These calculated values have been blurred a little, so none is exact

{"compound": "diamond-cubic Ge", "space_group": "Fd-3m", "system": "Sn_Ge–F_i center", "method": "approximate HSE06", "(+1/−1) transition level above the valence band [eV]": 0.04}
{"compound": "anatase TiO2", "system": "migration of the Sn interstitial, 4+ charge state", "method": "approximate r2SCAN", "remark": "In r2SCAN a form with the displaced host atom further from the guest, or the host further rearranged, lies up to 0.2 eV below the lowest compact form", "barrier to long-range migration in three dimensions [eV]": 1.1}
{"compound": "fcc Au", "system": "migration of the Cu_Au–V_Au pair", "method": "approximate r2SCAN", "barrier to long-range migration in three dimensions [eV]": 0.2}
{"compound": "c-Si", "system": "Ga_Si–S_Si center", "method": "approximate HSE06", "pair binding energy (neutral defects, isolated defects minus complex) [eV]": 2.52}
{"compound": "GeO2", "space_group": "P42/mnm", "system": "C migration by the interstitial mechanism, rutile, charge +2", "method": "approximate r2SCAN", "barrier to long-range migration in three dimensions [eV]": 2.96}
{"compound": "hexagonal BN", "system": "C_N–Mg_B center", "method": "approximate HSE06", "remark": "C_N–Mg_B(-2) has rearranged away from the named sites", "pair binding energy (C_N′ + Mg_B′ ⇌ (C_N-Mg_B)′′, isolated defects minus complex) [eV]": 0.56}
{"compound": "InP", "space_group": "F-43m", "system": "H migration by the interstitial mechanism, zinc-blende, charge +1", "method": "approximate HSE06", "barrier to long-range migration in three dimensions [eV]": 1.23}
{"compound": "rhombohedral YOF", "system": "migration of the Ru interstitial, 2+ charge state", "method": "approximate r2SCAN", "remark": "r2SCAN's barrier changed by +0.42 eV from the smaller supercell to the larger, so it may not be converged in the cell's size; In r2SCAN the search met a form with two or more host atoms on other elements' sites, 3.0 eV under the path's top; If the spin changes on the way, to 2 unpaired electrons, the barrier in r2SCAN could be as low as 4.18 eV; If the spin changes on the way, to 2 unpaired electrons, the barrier in HSE06 could be as low as 4.18 eV", "E_m in the (0 0 1) plane [eV]": 4.96}
{"compound": "garnet Y3Al5O12", "system": "migration of the Pd interstitial, neutral charge state", "method": "approximate r2SCAN", "barrier to long-range migration in three dimensions [eV]": 0.06}
{"compound": "hexagonal La2O3", "system": "migration of the Pd interstitial, 2+ charge state", "method": "approximate r2SCAN", "E_m in the (0 0 1) plane [eV]": 1.33}
{"compound": "CaF2", "space_group": "Fm-3m", "system": "vacancy of Ca next to a vacancy of F", "method": "approximate HSE06", "(−1/−2) double acceptor level above the valence band [eV]": 8.62}
{"compound": "monoclinic HfO2", "system": "Ti_Hf–O_i center", "method": "approximate HSE06", "(+2/+1) double donor level above the valence band [eV]": 1.24}
{"compound": "GaP", "space_group": "F-43m", "system": "Se migration by the vacancy mechanism, zinc-blende, on P's site, paired with a vacancy of P, charge +2", "method": "approximate r2SCAN", "remark": "The guest and the vacancy have formal charges of one sign, so they may repel, and be kept together only by the definition; The lowest form's or the saddle's largest moves, in the smaller cell and then in HSE06, add up to over 0.8 Å, so HSE06's value is less sure", "barrier to long-range migration in three dimensions [eV]": 2.65}
{"compound": "c-BAs", "system": "As_B–V_B center", "method": "approximate HSE06", "pair binding energy (E_F at midgap, isolated defects minus complex) [eV]": 2.23}
{"compound": "bromellite (BeO)", "system": "V_Be–V_Be center", "method": "approximate HSE06", "remark": "v_Be–v_Be(+2) can rearrange into a lower defect; v_Be–v_Be(+1) can rearrange into a lower defect; the host may rearrange around v_Be–v_Be(+1); v_Be–v_Be can rearrange into a lower defect", "(+2/+1) double donor level above the valence band [eV]": 0.06}
{"compound": "alpha-quartz SiO2", "space_group": "P3221", "system": "C_O–F_O center", "method": "approximate HSE06", "remark": "the host may rearrange around C_O–F_O(+3); C_O–F_O(+3) may not be converged; C_O–F_O(+1) has rearranged away from the named sites", "(+3/+1) transition level above the valence band [eV]": 1.34}